Estimates for ideal, clean interfaces

| crystal | functional | remark | work of separation W_sep [J m-2] |
|---|---|---|---|
| P63/mmc TiSe(10-10) on Fm-3m KH(110) | surrogate r2SCAN+rVV10 | this method failed a lab check: work of separation | 0.24 |
| CsCl-type NdCd(100) on trigonal Ni2In3(0001) | surrogate r2SCAN+rVV10 | - | 2.49 |
| face-centered cubic Ni(100) on hexagonal LiPd(10-10) | surrogate r2SCAN+rVV10 | - | 3.42 |
| rhombohedral Ti8C5(01-15) on orthorhombic Li2PdO2(011) | surrogate r2SCAN+rVV10 | this method failed a lab check: work of separation | 2.75 |
| A15 Nb3Au(111) on hcp Tl(10-11) | surrogate r2SCAN+rVV10 | - | 2.04 |
| body-centered tetragonal In(101) on tetragonal Nb3B2(111) | surrogate r2SCAN+rVV10 | - | 2.79 |
| bcc Li(110) on tetragonal La2Pd2O5(100) | surrogate r2SCAN+rVV10 | this method failed a lab check: work of separation | 1.95 |
| cubic GaSb(100) on PbFCl-type NdOCl(001) | surrogate r2SCAN+rVV10 | - | 0.21 |
| tetragonal Nb5Te4(100) on fcc Rh(110) | surrogate r2SCAN+rVV10 | - | 1.76 |
| I4/mmm Ca4P2O(001) on I-42d CuGaS2(110) | surrogate r2SCAN+rVV10 | - | 0.83 |
| rhombohedral KLaO2(0001) on rhombohedral MgPSe3(0001) | surrogate r2SCAN+rVV10 | - | 0.25 |
| orthorhombic Rh2O3(001) on cubic RbI(110) | surrogate r2SCAN+rVV10 | - | 1.02 |
| rhombohedral MoB2(01-12) on α-Th(111) | surrogate r2SCAN+rVV10 | - | 3.58 |
| cubic Ir3Ge7(100) on P-AuBr(001) | surrogate r2SCAN+rVV10 | this method failed a lab check: work of separation | 0.52 |
| orthorhombic Cr3C2(001) on palmierite-type Ba3P2O8(01-15) | surrogate r2SCAN+rVV10 | this method failed a lab check: work of separation | 1.21 |
| Li(110) on TiB(101) (FeB structure) | surrogate r2SCAN+rVV10 | this method has passed no lab check, and failed one on pairs that react | 2.48 |
| orthorhombic CoB(110) on hexagonal Ru(0001) | surrogate r2SCAN+rVV10 | - | 4.7 |
| hexagonal Ti2InN(10-10) on trigonal CaMg2Bi2(10-11) | surrogate r2SCAN+rVV10 | this method failed a lab check: work of separation | 0.65 |
| bcc Na(110) on hexagonal InN(11-20) | surrogate r2SCAN+rVV10 | this method failed a lab check: work of separation | 1.21 |
| rhombohedral Bi3Se4(0001) on α-Ta(110) | surrogate r2SCAN+rVV10 | - | 3.35 |
| Imm2 SrSi6N8(010) on Pbcm PbO(100) | surrogate r2SCAN+rVV10 | - | 0.42 |
| tetragonal TiAlN2(001) [rock salt (100)] on cubic Ca(110) | surrogate r2SCAN+rVV10 | - | 0.79 |
| CaMoO4(001)/Cu(111) interface | surrogate r2SCAN+rVV10 | this method failed a lab check: a work of adhesion's change between two substrates | 0.6 |
| monoclinic TaAs2(10-1) on rhombohedral RbNdS2(10-14) | surrogate r2SCAN+rVV10 | this method failed a lab check: work of separation | 0.49 |